Surrogate-model predictions for known or invented materials (not simulated directly).

Q: What does ML-HSE06 give for CsThCl6 (C2/c)?
A: The electronic polarisability is 23.6 Å³ per formula unit.

Task: estimate the ML-HSE06 result for triclinic Ag2PSbSe4 (P1, No. 1).
Answer: electronic polarisability 35.5 Å³ per formula unit

Q: What does ML-HSE06 give for triclinic GaLiO3SeSn (P1, No. 1)?
A: The electronic polarisability is 13.5 Å³ per formula unit.

Q: What does ML-r2SCAN give for SrZnSnF6 (P312)?
A: The electronic polarisability is 12.0 Å³ per formula unit.

Task: estimate the ML-r²SCAN+U and HSE06 result for Sr2VSO6 (C2/m).
Answer: electronic polarisability 14.2 Å³ per formula unit

Task: estimate the ML-HSE06 result for LiMgVO4 (Cmcm).
Answer: electronic polarisability 7.6 Å³ per formula unit

Q: What does ML-r²SCAN+U and HSE06 give for monoclinic CaNbO6VY (Pc, No. 7)?
A: The electronic polarisability is 17.1 Å³ per formula unit.

Task: estimate the ML-HSE06 result for triclinic HO4RbS (P1, No. 1).
Answer: electronic polarisability 7.1 Å³ per formula unit